Estimated by a model fitted to DFT

Sc(0001) on NbB(111) (CrB structure) was studied in ML-predicted r2SCAN+rVV10 (remark: this method has passed no lab check, and failed one on pairs that react), where its work of separation equals 3.95 J/m².
Within ML-predicted r2SCAN+rVV10, the Ru5Si3(110)/Sr2PdO3(001) interface (remark: this method failed a lab check: work of separation) is found to have a work of separation of 1.6 J/m².
the PdGe(111)/Ti2InN(0001) interface was studied in ML-predicted r2SCAN+rVV10, where its work of separation equals 4.01 J/m².
Within ML-predicted r2SCAN+rVV10, P63/mmc AgCoO2(0001) on R-3c AlF3(01-12) is found to have a work of separation of 0.42 J/m².
Within ML-predicted r2SCAN+rVV10, the LaPd3(110)/AgBr(100) interface (remark: this method failed a lab check: work of separation) is found to have a work of separation of 1.68 J/m².
Within ML-predicted r2SCAN+rVV10, Pm-3m MgAu(111) on Cmcm SrSn(111) is found to have a work of separation of 1.51 J/m².
the Sr2TiO4(110)/SiO2(100) (P41212) interface was studied in ML-predicted r2SCAN+rVV10, where its work of separation equals 2.24 J/m².
Within ML-predicted r2SCAN+rVV10, the Na(100)/PtGe2(110) interface is found to have a work of separation of 1.32 J/m².
the Pd3Te2(010)/Ni(100) interface was studied in ML-predicted r2SCAN+rVV10, where its work of separation equals 2.85 J/m².
the YMg(110)/Nb2Se(100) interface was studied in ML-predicted r2SCAN+rVV10, where its work of separation equals 2.1 J/m².
Within ML-predicted r2SCAN+rVV10, the Hf2Te(100)/hexagonal Co(10-10) interface is found to have a work of separation of 2.78 J/m².
Within ML-predicted r2SCAN+rVV10, the PtTe2(0001)/PtSi(101) interface is found to have a work of separation of 1.18 J/m².
Within ML-predicted r2SCAN+rVV10, the Sn(101)/Zn(0001) interface is found to have a work of separation of 0.95 J/m².
Within ML-predicted r2SCAN+rVV10, the Na(110)/Ti2AlN(10-10) interface is found to have a work of separation of 0.78 J/m².
Fm-3m Li3Sb(111) on R-3m NaLuS2(0001) was studied in ML-predicted r2SCAN+rVV10, where its work of separation equals 0.77 J/m².
Within ML-predicted r2SCAN+rVV10, the Ru(10-10)/BiInO3(110) interface (remark: this method failed a lab check: work of separation) is found to have a work of separation of 1.74 J/m².
Pnma Cr3C2(100) on Im-3m Li(100) was studied in ML-predicted r2SCAN+rVV10, where its work of separation equals 2.45 J/m².
Pm-3m ScPt(110) on Pm-3m YbPd(111) was studied in ML-predicted r2SCAN+rVV10, where its work of separation equals 2.54 J/m².
the HfMo2(110)/InSb(110) interface was studied in ML-predicted r2SCAN+rVV10 (remark: this method failed a lab check: work of separation), where its work of separation equals 2.62 J/m².
Within ML-predicted r2SCAN+rVV10, the HfTe2(0001)/rhombohedral Al2O3(01-12) interface (remark: this method failed a lab check: work of separation) is found to have a work of separation of 0.4 J/m².
Within ML-predicted r2SCAN+rVV10, the SrIn2O4(101)/ScAlN2(010) [wurtzite (10-10)] interface is found to have a work of separation of 1.8 J/m².
Within ML-predicted r2SCAN+rVV10, the Zn(0001)/Zr5Te4(110) interface is found to have a work of separation of 1.02 J/m².
Within ML-predicted r2SCAN+rVV10, the Ru(10-10)/RuGa2(111) interface (remark: this method failed a lab check: work of separation) is found to have a work of separation of 3.88 J/m².
Within ML-predicted r2SCAN+rVV10, the HfB2(10-11)/SmRh(110) interface is found to have a work of separation of 3.14 J/m².
the Au(110)/IrGe4(10-10) interface was studied in ML-predicted r2SCAN+rVV10, where its work of separation equals 2.04 J/m².
the FeSe2(010)/PtS(110) interface was studied in ML-predicted r2SCAN+rVV10, where its work of separation equals 1.3 J/m².
Within ML-predicted r2SCAN+rVV10, the AlN(11-20)/Rb2S(110) interface is found to have a work of separation of 0.71 J/m².
the TiTe2(0001)/AlP(111)A interface was studied in ML-predicted r2SCAN+rVV10 (remark: this method failed a lab check: work of separation), where its work of separation equals 0.56 J/m².
the Ba2ZnBi2(010)/TeO3(01-12) interface was studied in ML-predicted r2SCAN+rVV10, where its work of separation equals 2.66 J/m².
Within ML-predicted r2SCAN+rVV10, the Al(110)/Cu6Sn5(001) interface is found to have a work of separation of 1.91 J/m².
Pb(001) on ZnF2(110) (rutile structure) was studied in ML-predicted r2SCAN+rVV10 (remark: this method failed a lab check: a work of adhesion's change between two substrates), where its work of separation equals 0.44 J/m².
the SrSn(001)/Ni3C(01-12) interface was studied in ML-predicted r2SCAN+rVV10, where its work of separation equals 2.48 J/m².